A fitted model's guesses for possibly hypothetical materials (not calculations):

[ML-DFT (r2SCAN)] GeNbN₂ [P4/mmm]: rigidity modulus = 77 GPa
[ML-r2SCAN+U] CaLaNbFeO6 [Pc]: estimated Eg = 2.00 eV
[ML-r2SCAN+rVV10 with HSE06 band edges] SrF₂(111) (Fm-3m)/PtS(101) (P4₂/mmc) interface: band offset VBM(film) − VBM(substrate) = -4.52 eV
[ML-hybrid DFT (HSE06)] CsRb₂Cu₃F₉ [P-1]: estimated Eg = 4.41 eV
[ML-r2SCAN+U] FeTi₂O₂(TaO₄)₂ [P2₁/c], absolute temperature 300 K: lattice contribution to thermal conductivity in the isotopically pure limit = 4.8 W/(m·K)
[ML-r2SCAN+rVV10] amorphous Zr89Al6Ti5 oxide (remark: a learned potential made the glass): modulus of elasticity = 140 GPa
[ML-r2SCAN+D3] amorphous Te-Se-Si (18 at.% Se and 16 at.% Si, balance Te) (remark: a learned potential made the glass): formation energy = 0.00 eV atom⁻¹
[ML-DFT (r2SCAN)] Ni₅Zr₂Hf₂ [C2/m]: Drude plasma energy ħΩ_p = 2.87 eV
[ML-DFT (r2SCAN)] VIr on H-terminated diamond(110): interfacial energy γ = 1.82 J/m²
[ML-r2SCAN with HSE06 band edges] BeGa₂GeN₄ [Pna2₁], Ge vacancy, at the chemical potential limit most favorable to the defect (remark: further charges may be stable): defect formation energy at mid-gap = 7.14 eV
[ML-r2SCAN+rVV10] Sr₂ZnN₂(001) (I4/mmm)/InP(110) (F-43m) interface, lattice match 2 (remark: this method failed a lab check): ideal work of separation = 0.70 J/m²
[ML-DFT (r2SCAN)] Sr2Pd5As3 [Ibam]: rigidity modulus = 29.0 GPa